Crystal, Symmetry, Theory, Result
SrCaAg4Ge2Te2Se6, P-1, ML-HSE06, refractive index n 2.72
RaCa3Zr2Ti6Zn4O24, Pm, ML-r2SCAN shifted to the HSE06 gap, predicted absorption onset relative to the band gap 0.407 eV